According to ML-r2SCAN, the (001) surface of VRuRhGe (I-4m2) has a WF of 4.47 eV.

According to ML-r2SCAN, the (11-24) hexagonal Y2CSb surface (No. 194) has a WF of 3.10 eV.

According to ML-r2SCAN+rVV10, the (001) tetragonal CoLa2N2 surface (No. 139) has a WF of 2.07 eV.

According to ML-r2SCAN, the (0001) trigonal Pb2Zr4Sc2C5 surface (No. 164) has a WF of 4.77 eV.